Machine-learning estimates, not calculations

Calculations on interstitial germanium (Ge_i) diffusion in tetragonal ZrO2 (net charge +4) with estimated r2SCAN meta-GGA yield a migration barrier of 2.49 eV.
Calculations on Sb migration by the interstitial mechanism in Si [Fd-3m] (diamond-cubic, charge -1) with ML-estimated r2SCAN meta-GGA yield a migration barrier of 0.91 eV.